# Output of a DFT surrogate for real and hypothetical materials

Calculations on BaSi on amorphous HfO2 with 7 O/nm² between them with ML-r²SCAN (remark: a learned potential made the glass) yield a unrelaxed work of separation of 2.75 J/m².

Calculations on melt-quenched amorphous 94.7SiO₂·3.2La₂O₃·2.1Al₂O₃ with ML-HSE06 (remark: a learned potential made the glass) yield an estimated gap with tail states of 6.07 eV.